Estimates, from a fitted model

For each compound: ML-estimated indentation hardness [GPa]; ML-estimated bulk modulus [GPa]; ML-estimated shear modulus [gigapascals]; ML-estimated atomic volume [Å^3]; ML-estimated room-temperature thermal conductivity [W/(cm K)]
BaTl2 | 1.02 30.3 17.3 34 0.021
dipotassium diselenide (I4/mcm) | 0.70 17.9 8.6 35 0.011
B4CoY | 20.6 201 161 9.6 0.22
Re0.55Mo0.45C | 23.4 398 246 10.2 0.41
Hf2C | 8.8 162 77 16.2 0.31
Fe7Ti6 | 7.3 182 90 13.2 0.42
K5O5Ta | 2.14 43.1 17.0 19.3 0.015
Mn2TbNi2 | 4.19 91 40.8 16.2 0.16
CuAgS2 | 1.02 65 16.3 18.6 0.023
ErCrN4 | 16.0 201 121 10.1 0.08
GaMoNbTaW | 6.9 219 105 16.3 0.17
Ag0.78Ta0.22 | 2.23 132 43.1 16.9 0.33
Pt0.99Ti0.0464Zr0.0336Se2 | 1.66 52 26.8 21 0.031
Ge0.9416Re0.0584 | 5.7 83 52 19.7 0.13
Ag1.97Cu0.03Zn0.88Fe0.12SnS4 | 2.12 56 18.6 23 0.010
Fe3Ge2N (P6/mmm) | 7.8 168 74 12.0 0.065